Compound & Method & Remark & Threshold shift [V] \\
\hline
amorphous SiO$_2$/HfO$_2$ with a mixed-oxide dipole layer (75% Zr, 25% Ag) & ML-r2SCAN & a learned potential made the glass; this method failed a lab check; the HfO2 is largely crystalline & -0.425 \\
amorphous SiO$_2$/HfO$_2$ with a mixed-oxide dipole layer (50% In, 50% Mo) & ML-r2SCAN & a learned potential made the glass; this method failed a lab check; the HfO2 is largely crystalline & -0.205 \\
amorphous SiO$_2$/HfO$_2$ with a mixed-oxide dipole layer (50% Lu, 50% Na) & ML-r2SCAN & a learned potential made the glass; this method failed a lab check; the HfO2 is largely crystalline & -1.020 \\
amorphous SiO2/HfO2 with an oxide layer of 50% Ra and 50% Mg, at 10.9×10¹⁴ cations/cm² & ML-r2SCAN & a learned potential made the glass; this method failed a lab check; the HfO2 is largely crystalline & -0.813 \\
amorphous SiO$_2$/HfO$_2$ with a mixed-oxide dipole layer (50% V, 50% In) & ML-r2SCAN & a learned potential made the glass; this method failed a lab check; the HfO2 is largely crystalline & -0.146 \\
amorphous SiO2/HfO2 with an oxide layer of 75% Y and 25% C & ML-r2SCAN & a learned potential made the glass; this method failed a lab check; the HfO2 is largely crystalline & -0.385 \\
amorphous SiO$_2$/HfO$_2$ with a mixed-oxide dipole layer (75% Na, 25% Lu) & ML-r2SCAN & a learned potential made the glass; this method failed a lab check; the HfO2 is largely crystalline & -1.337 \\
amorphous SiO$_2$/HfO$_2$ with a mixed-oxide dipole layer (75% Gd, 25% Li) & ML-r2SCAN & a learned potential made the glass; this method failed a lab check; the HfO2 is largely crystalline & -0.616 \\